Estimates, from a fitted model

For each compound: ML-estimated electron affinity [eV]; ML-estimated room-temperature thermal conductivity [W/m·K]; ML-estimated characteristic Debye temperature [kelvins]; ML-estimated energy gap [eV]; ML-estimated atomic volume [Å³]
O1 Sm2 Te2 = 3.6 1.5 206 1.31 26
Cs1 Hg1 N3 O3 S3 = 2.8 1.0 164 3.18 19.7
CH5N2GaBr3 = 3.0 1.1 176 3.63 16.7
Ba3 Ge5 La4 Rb6 Se22 = 2.9 0.54 175 2.34 31
CdHg4C6Br4N6O6 = 3.5 1.0 156 3.54 19.5
AlAs0.76Sb0.24 = 4.1 21 361 1.75 24
Zn1.6Sn0.4N2 = 4.0 16 468 1.49 12.0
Al4 Dy3 P1 S22 Sr9 = 2.6 0.9 297 3.27 24
Ir0.8372Rh0.0728S2 = 5.1 12 333 0.91 16.5
Hg0.15Zn0.85S (#186) = 4.0 2.4 293 2.63 21
Zn1.4Ge0.6N2 = 3.9 22 551 2.57 11.5
S0.87Sb0.13 = 4.0 1.5 187 2.26 26
InP0.5Sb0.5 = 4.2 7.1 239 0.58 29
H8C2OS2Br2N4 = 2.8 1.1 210 3.94 13.1
I1 P1 Te1 = 4.2 1.8 145 1.57 32
Zn0.1Sn1.9N2 = 4.2 13 375 1.36 15.4